Q: What does an ML model of a learned potential give for amorphous Si0.61Ti0.39O1.15N0.57?
A: The density is 3.15 g/cm³.

Task: estimate the ML-HSE result for CaZnOSe(100) (#36) (from the bulk band edges).
Answer: ionization energy 5.54 eV